Estimates, from a fitted model

# ML-estimated Young's modulus [gigapascals]; ML-estimated Debye temperature [K]; ML-estimated volume per atom [Å³]; ML-estimated thermal conductivity k [W/(cm K)]; ML-estimated enthalpy of formation [eV per atom]
Ti0.85Sc0.15C0.91, 413, 882, 10.9, 0.301, -0.95
Sc0.33Yb1.67Si2O7, 191, 510, 12.3, 0.0396, -3.50
Fe0.79Ni0.21, 164, 402, 12.0, 0.68, 0.00
Ti3Zn2Fe2, 160, 403, 14.3, 0.115, -0.26
Y3Co2Ag, 77, 251, 21, 0.153, -0.22
SnMn5, 137, 336, 14.5, 0.058, -0.04
MgFe3H12C5, 57, 463, 8.3, 0.0327, -0.11
Ti0.5Nb0.5C, 502, 841, 10.7, 0.416, -0.89
Ti2Ta8C9N (Fm-3m), 496, 596, 11.0, 0.260, -0.85
PrO3, 122, 348, 13.2, 0.0294, -2.43
ZnPdBN, 173, 371, 11.1, 0.225, -0.46
Pr4Al2O9, 151, 431, 15.1, 0.0318, -3.66
ordered HfSn0.5Ge0.5, 145, 263, 20, 0.119, -0.64
Ta0.22Ti0.54V0.144Cu0.096C, 424, 721, 10.2, 0.151, -0.72
Ta0.24V0.76C, 474, 799, 9.7, 0.286, -0.60